Q: What does ML-r²SCAN give for MnTiN₂ (I4₁/amd)?
A: The magnetic moment per atom is 0.640 Bohr magnetons per atom.

Q: What does ML-r²SCAN give for HfNbFe4 (P63mc)?
A: The Poisson's ratio ν is 0.262.